Rough figures, taken from calculations and perturbed at random

* GaN (gallium nitride), gallium-vacancy-assisted migration of gallium-site tin, q=-2: approximate r²SCAN 2D migration barrier in the (0 0 1) plane 2.32 eV
* m-zirconia, Nb_Zr–Y_Zr center: approximate HSE06 E_bind for Nb_Zr¹⁺ + Y_Zr⁰ → (Nb_Zr-Y_Zr)¹⁺ (energy cost of separating the pair) -0.15 eV
* AlN (aluminum nitride), Zr_Al–V_N center: approximate HSE06 E_bind for Zr_Al¹⁺ + V_N⁰ → (Zr_Al-V_N)¹⁺ (energy cost of separating the pair) 1.41 eV
* HfZrO4 (HZO) (Pc), C_O–Sr_Hf center, an ordered alloy: approximate HSE06 ε(0/1-) − Ev 4.16 eV
* beta-silicon nitride, Hf_Si–V_Si center: approximate HSE06 (remark: Hf_Si–v_Si(-4) may not be converged; Hf_Si–v_Si can rearrange into a lower defect; v_Si(-4) may not be converged; v_Si can rearrange into a lower defect) E_bind for Hf_Si⁰ + V_Si⁴⁻ → (Hf_Si-V_Si)⁴⁻ (energy cost of separating the pair) 2.48 eV
* rutile SnO2 (P42/mnm), Zn on Sn's site: approximate HSE06 (remark: the host may rearrange around Zn_Sn(+2)) ε(2+/1+) − Ev -0.18 eV
* m-hafnium oxide, La_Hf–Ta_Hf center: approximate HSE06 E_bind for La_Hf¹⁻ + Ta_Hf¹⁺ → (La_Hf-Ta_Hf)⁰ (energy cost of separating the pair) 0.37 eV
* α-alumina, C_O–N_O center: approximate HSE06 (remark: C_O–N_O(+5) may not be converged; the host may rearrange around C_O–N_O(+3)) Ec − ε(5+/3+) 6.46 eV
* ZnSe (zinc selenide), interstitial potassium (K_i) diffusion, q=+1: approximate r²SCAN E_mig for 3D diffusion 0.64 eV
* h-BN (P63/mmc), Mg on B's site next to N on B's site: approximate HSE06 E_bind for Mg_B¹⁺ + N_B¹⁺ → (Mg_B-N_B)²⁺ (energy cost of separating the pair) 1.71 eV
* GeO2 (germanium dioxide) (P3121), interstitial carbon (C_i) diffusion, α-quartz, q=+4: approximate r²SCAN (remark: r2SCAN's barrier changed by +0.40 eV from the smaller supercell to the larger, so it may not be converged in the cell's size; In r2SCAN a form with the displaced host atom further from the guest, or the host further rearranged, lies up to 0.3 eV below the lowest compact form) E_mig for 3D diffusion 1.3 eV
* zinc-blende silicon carbide, O_C–V_C center: approximate HSE06 E_bind for neutral defects (energy cost of separating the pair) 2.3 eV
* romarchite (tin monoxide), Y_Sn–V_O center: approximate HSE06 (remark: Y_Sn–v_O(+1) has rearranged away from the named sites) E_bind for Fermi level in the middle of the gap (energy cost of separating the pair) 0.12 eV
* c-boron arsenide, V_As–V_B center: approximate HSE06 (remark: v_As–v_B can rearrange into a lower defect; v_As(+1) can rearrange into a lower defect) E_bind for V_As¹⁺ + V_B⁰ → (V_As-V_B)¹⁺ (energy cost of separating the pair) 2.39 eV
* Ge (germanium), Ga_Ge–Si_Ge center: approximate HSE06 E_bind for neutral defects (energy cost of separating the pair) -0.1 eV
* zinc-blende SiGe (F-43m), As_Si–V_Ge center, an ordered alloy: approximate HSE06 (remark: As_Si–v_Ge(-1) can rearrange into a lower defect; v_Ge(-2) can rearrange into a lower defect) E_bind for As_Si¹⁺ + V_Ge²⁻ → (As_Si-V_Ge)¹⁻ (energy cost of separating the pair) 1.39 eV